Task: estimate the ML-r²SCAN+rVV10 with HSE06 band edges result for BAs (110) on ZnO (11-20).
Answer: valence offset (film less substrate) 2.32 eV

Q: What does ML-r²SCAN+rVV10 with HSE06 band edges give for BAsO4 (100) on BaS (100)?
A: The valence offset (film less substrate) is -5.42 eV.

Q: What does ML-r²SCAN+rVV10 with HSE06 band edges give for P42/mnm MnO2(101) on R-3 Ba2BiSbO6(10-14)?
A: The valence offset (film less substrate) is -0.61 eV.

Task: estimate the ML-r²SCAN+rVV10 with HSE06 band edges result for Bi12SiO20 (110) on RbLuSe2 (0001).
Answer: valence offset (film less substrate) -1.92 eV

Task: estimate the ML-r²SCAN+rVV10 with HSE06 band edges result for Pnma GdAlO3(001) on I4/mcm SrS2(001) (remark: 4f levels left out).
Answer: valence offset (film less substrate) -2.51 eV

Q: What does ML-r²SCAN+rVV10 with HSE06 band edges give for I-42d CuAlSe2(110) on P63mc GaN(10-10)?
A: The valence offset (film less substrate) is 1.14 eV.

Q: What does ML-r²SCAN+rVV10 with HSE06 band edges give for Li2O (111) on HgCdTe2 (100) [zincblende (110)], lattice match 4?
A: The valence offset (film less substrate) is -0.83 eV.

Q: What does ML-r²SCAN+rVV10 with HSE06 band edges give for Fm-3m SrF2(110) on Fm-3m Rb2O(100), fit 2?
A: The valence offset (film less substrate) is -5.48 eV.

Task: estimate the ML-r²SCAN+rVV10 with HSE06 band edges result for cubic CuI (110) on RbLaO2 (10-14).
Answer: valence offset (film less substrate) 0.65 eV

Task: estimate the ML-r²SCAN+rVV10 with HSE06 band edges result for monoclinic HfO2 (11-1) on FeF2 (001).
Answer: valence offset (film less substrate) -1.78 eV

Q: What does ML-r²SCAN+rVV10 with HSE06 band edges give for rhombohedral Ga2O3 (0001) on AgScO2 (01-12)?
A: The valence offset (film less substrate) is -1.43 eV.

Task: estimate the ML-r²SCAN+rVV10 with HSE06 band edges result for SiSe2 (110) on Sr3V2O8 (0001).
Answer: valence offset (film less substrate) -0.38 eV